Estimates for ideal, clean interfaces

Crystal & Functional & Remark & Work of separation W$_{sep}$ [J m⁻²] \\
\hline
Im-3m Ta(100) on R-3m BaTiF6(01-12) & ML-estimated r²SCAN+rVV10 & this method failed a lab check: work of separation & 1.2 \\
tetragonal Ni$_3$P(110) covered by orthorhombic TiGe$_2$(001) & ML-estimated r²SCAN+rVV10 & - & 2.7 \\
tetragonal RuIn$_3$(101) covered by tetragonal NbTe$_4$(100) & ML-estimated r²SCAN+rVV10 & this method failed a lab check: work of separation & 1.2 \\
hexagonal AuSn(10$\bar{1}$1) covered by tetragonal V$_5$Si$_3$(100) & ML-estimated r²SCAN+rVV10 & - & 3.2 \\